Approximate values from a learned model for real and hypothetical materials:

With ML-r2SCAN, we obtain for Fe2TePd2Rh6 (C2/m, no. 12) a log moment slope with log volume of 0.5. Calculations on Sc2PdTa (Cmcm, no. 63) with ML-r2SCAN yield a reflectance (dip in reflectance) of 46 %.